Read every value below as a machine-learned estimate of what the stated method would give, not as a calculation or measurement. Some random noise has been added.

For Pd(111)/polar orthorhombic hafnia-type HfO2(210) with 1.3e15 P atoms per square centimetre between film and substrate (remark: not checked against measurements), we find the estimated r2SCAN relaxed work of adhesion to be 0.4 J/m².
With the estimated r2SCAN functional, the relaxed separation work for a layer of Sb(0001) on a substrate of AlN(11-20) (wurtzite structure) with N impurities at 8.4e14 cm⁻² sandwiched between them (remark: not checked against measurements) works out to 0.23 J/m2.
System: a single Pt interstitial adjacent to an extra N atom between lattice sites in rutile SnO2; functional: estimated HSE06; binding energy (neutral pair relative to its separate neutral parts, positive if bound): about 3.2 eV.
What does estimated r2SCAN+rVV10 give for the work of adhesion (energy per area to part the interface into relaxed surfaces, leaving the impurity where the energy is lower) of Ir(001) on β-gallia-type Ga2O3(100) with 4.3 atoms of Cl per square nanometre between them (remark: this method failed a lab check: a work of adhesion's change between two substrates)? about 0.49 J/m².
The estimated HSE06 data give the total neutral-cluster binding energy for a vacant site bordered by two Al and two B in substitutional positions in germanium as 1.1 eV.
Applied to an extra Fe atom between lattice sites located at the Ge(001)/Sn boundary (remark: an idealized interface), estimated r2SCAN gives the best-site segregation energy as -2.24 eV.
The minimum segregation energy (interface minus semiconductor interior, at the most favourable site) obtained with estimated r2SCAN for a single Ag interstitial at the junction of Cu and Si(111) (remark: an idealized interface) is -0.55 eV.
Using estimated HSE06, we find that the binding energy for the nearest-neighbour configuration of the W_i defect and Cr at an interstitial site in zinc-blende AlAs (remark: all defects neutral) is 1.50 eV.
The predicted interstitial binding energy (relative to the existing neutral cluster and a distant neutral interstitial, positive if bound) for the Te3V complex in Si with the Fe_i defect attached, using estimated HSE06, is about 1.3 eV.
The interface segregation energy (lowest-energy interface site minus semiconductor bulk site) for S at a site normally held by Si at the Si(001) face beneath a layer of amorphous Sc0.6La0.4O1.5 (remark: an idealized interface; a learned potential made the glass), according to estimated r2SCAN, is -1.6 eV.
